Please note that all values here are machine-learned estimates of the indicated method's results, not actual calculations or measurements. Some random noise has been added.

The value we adopt for the ML-r2SCAN relaxed separation energy per unit area of TiAl(101) deposited over H at an areal density of 3.8 nm^-2 on baddeleyite-type HfO2(-111) (remark: not checked against measurements) is 0.7 J/m².
For Se occupying one Ge site at the buried interface of CaSi-covered Ge(001) (remark: an idealized interface), the ML-r2SCAN segregation energy (negative when the best interface site is more stable than a site inside the semiconductor) is -4.7 eV.
For the nearest-neighbour configuration of a single Mn interstitial and the Ru-on-Ge substitution in Ge, we find the ML-HSE06 pair dissociation energy (energy needed to split the neutral pair into isolated neutral defects) to be 1.7 eV.
Within the ML-HSE06 approximation, the neutral-pair binding energy for the nearest-neighbour pair of Cu occupying one Zr site and the Zr vacancy in monoclinic ZrO2 takes the value about 0.98 eV.
